compound & space group & case & theory & remark & result \\
\hline
lithiowodginite (LiTa3O8) & - & substitutional Cl on the O site (ClO) & ML-r2SCAN with HSE06 band edges & further charges may be stable & (+1/0) donor level above the valence band 4.57 eV \\
La3Ga4CuPt4Au2 & Immm & - & ML-DFT-r2SCAN & - & bulk modulus 115 GPa \\
R-3 La4Ti3O12(0001) on Cmc21 Mg2PN3(100) & - & - & ML-r2SCAN+rVV10 & this method failed a lab check & work per unit area to separate the interface into two free surfaces 1.47 J/m2 \\
Rb2CuVTe4 & P4/nmm & - & ML-r2SCAN+rVV10 & without LO-TO splitting & ω_max(Γ) 305 cm⁻¹ \\
Sr2Pt2Au & Immm & - & ML-DFT-r2SCAN & - & plasma energy 4.11 eV \\
monolayer HfS2 supported on Au(110) & - & - & ML-r2SCAN+rVV10 & - & unrelaxed work of separation W_sep 0.72 J/m2 \\
monolayer ZrSe2 on Ta(110) & - & - & ML-r2SCAN+rVV10 with HSE06 band edges & this method failed a lab check & n-SBH 0.41 eV \\
a-Al-Ti-O (cation ratio Al:Ti = 94:6) & - & - & ML-r2SCAN+rVV10 & a learned potential made the glass & density ρ 3.23 g cm⁻³ \\
Na7O2(PO4) & Cc & (001) surface plane, from the bulk band edges & ML-DFT-HSE06 & - & IP 3.43 eV \\
TeSeO & P2_1/c & - & ML-r2SCAN+rVV10 & - & estimated bandgap 1.34 eV \\
Au(111) on Y2O3(110) & - & - & ML-r2SCAN+rVV10 & this method failed a lab check & reversible work per unit area to separate the interface into two free surfaces 0.98 J/m2 \\
Fr2ZnHF3 & Immm & - & ML-DFT-r2SCAN & - & CBM effective mass 0.54 m0 \\